1. Al₃Si on a HfSiO₄ substrate: ML-r2SCAN (remark: a learned potential made the glass; this method failed a lab check) eWF 3.93 eV
2. IrCr3 on amorphous ZrO2: ML-r2SCAN (remark: a learned potential made the glass; this method failed a lab check) eWF 4.25 eV
3. largely disordered AlTl on a ZrO₂ substrate: ML-r2SCAN (remark: a learned potential made the glass; this method failed a lab check) eWF 3.62 eV
4. Ni₃Co on a SiO₂ substrate: ML-r2SCAN (remark: a learned potential made the glass; this method failed a lab check) eWF 4.30 eV